Machine-learning estimates for known or invented materials.

Calculations on Sc2Rh5P2(111) surface (P4/mmm, no. 123) with ML-DFT-PBEsol yield an E_vac − EF of 4.44 eV. Calculations on Ca3Pd2Bi3(100) surface (Cmcm, no. 63) with ML-r²SCAN+rVV10 yield an E_vac − EF of 3.80 eV.